- HfBaGeO5 (space group C2/c, #15): ML-r2SCAN meta-GGA ε(0) 17.0
- WNb2Mg4O12 (space group R3m, #160): ML-r2SCAN meta-GGA ε(0) 32.4
- AuAgO2 (space group Cmcm, #63): ML-r2SCAN meta-GGA ε(0) 9.1
- ScTaO4 (space group Cmmm): ML-r2SCAN meta-GGA ε(0) 50.1
- ScB3S6 (space group P2/m, #10): ML-r2SCAN and r2SCAN+rVV10 ε(0) 9.1
- Rb4TeIrO6 (space group P-1): ML-r2SCAN meta-GGA ε(0) 9.5
- BiGdSe3 (space group R3m): ML-r2SCAN and r2SCAN+rVV10 ε(0) 27.3
- MoSrF6 (space group P-1, #2): ML-r2SCAN+U and HSE06 ε(0) 8.6
- RbBe2(BO3)F2 (space group R32): ML-r2SCAN and r2SCAN+rVV10 ε(0) 4.73
- La5AgS8 (space group F-43m, #216): ML-r2SCAN meta-GGA ε(0) 13.8
- NaLaO5S (space group R-3m, #166): ML-r2SCAN meta-GGA ε(0) 10.0
- Ac6Zn4O13 (space group Cm): ML-r2SCAN+U and HSE06 ε(0) 25.4
- SrBa2TeO6 (space group R-3, #148): ML-HSE06 hybrid DFT ε(0) 17.4
- Al5Sb3Se3 (space group Pmm2, #25): ML-r2SCANh ε(0) 9.4
- AlCsP4O12 (space group P21/m, #11): ML-r2SCAN meta-GGA ε(0) 5.45
- Cs2CaC2O6 (space group R-3m, #166): ML-r2SCAN0 ε(0) 6.8
- ReAcK2N4 (space group I-4, #82): ML-r2SCAN and HSE06 ε(0) 11.4
- Sc4Fe2MoW2O18 (space group P43): ML-r2SCAN meta-GGA ε(0) 42.9
- DyMgTaCo2Si2O11 (space group P42/mnm): ML-r2SCAN meta-GGA ε(0) 14.9
- Ba5CaSe4S2 (space group R-3m): ML-r2SCAN and r2SCAN+rVV10 ε(0) 11.8
- Ca2OSe (space group Cmcm): ML-r2SCAN meta-GGA ε(0) 12.9
- C4H14N2O11S2U (space group C2/c, #15): ML-r2SCAN and r2SCAN+rVV10 ε(0) 5.84
- CdLiKS2 (space group P3m1, #156): ML-HSEsol ε(0) 8.9
- YMgInS4 (space group Imma): ML-r2SCAN meta-GGA ε(0) 12.3
- CrTe2O7 (space group P21/c): ML-r2SCAN meta-GGA ε(0) 15.3
- Zn2Cd2TeSe3 (space group C2, #5): ML-HSEsol ε(0) 9.5
- Co3Cd2Zn4Sr3Se6O6 (space group P1, #1): ML-r2SCAN meta-GGA ε(0) 12.7
- In2MnBr4 (space group Fddd, #70): ML-r2SCAN+rVV10 and HSE06 ε(0) 18.0
- AgBS2 (space group C2, #5): ML-r2SCAN meta-GGA ε(0) 8.5
- Sn9TiO20 (space group C2/m, #12): ML-r2SCAN meta-GGA ε(0) 14.4
- CsB4C16I3N16 (space group I4/mmm, #139): ML-r2SCAN meta-GGA ε(0) 3.62
- ScKS2 (space group R-3m, #166): ML-r2SCAN and r2SCAN+rVV10 ε(0) 12.4